{"compound": "monoclinic Bi3LaO6", "space_group": "C2", "system": "pair of La_Bi and Bi_La antisite defects, charge: 0", "method": "ML-r2SCAN", "formation energy of a close antisite pair [eV]": -0.09}
{"compound": "tetragonal ordered Hf0.5Zr1.5Bi", "space_group": "I4mm", "system": "pair of Hf_Zr and Zr_Hf antisite defects, charge: 0", "method": "ML-r2SCAN", "formation energy of a close antisite pair [eV]": -0.07}
{"compound": "monoclinic BeAs2O4", "space_group": "P21/c", "system": "pair of Be_As and As_Be antisite defects, charge: 0", "method": "ML-r²SCAN+U", "formation energy of a close antisite pair [eV]": 2.21}
{"compound": "orthorhombic AlSr3Li", "space_group": "Cmcm", "system": "pair of Li_Al and Al_Li antisite defects, charge: 0", "method": "ML-r2SCAN", "formation energy of a close antisite pair [eV]": 0.16}
{"compound": "cubic NiSc3", "space_group": "Pm-3n", "system": "pair of Ni_Sc and Sc_Ni antisite defects, charge: 0", "method": "ML-r2SCAN", "formation energy of a close antisite pair [eV]": 1.78}
{"compound": "orthorhombic Ga6In2Y3N11", "space_group": "Pnnm", "system": "pair of In_Ga and Ga_In antisite defects, charge: 0", "method": "ML-r2SCAN", "formation energy of a close antisite pair [eV]": 0.18}
{"compound": "triclinic Hf3La4O12", "space_group": "P-1", "system": "pair of La_Hf and Hf_La antisite defects, charge: 0", "method": "ML-r2SCAN", "formation energy of a close antisite pair [eV]": 1.22}
{"compound": "orthorhombic barium orthostannate", "space_group": "Cmce", "system": "pair of Sn_Ba and Ba_Sn antisite defects, charge: 0", "method": "ML-r2SCAN", "formation energy of a close antisite pair [eV]": 4.86}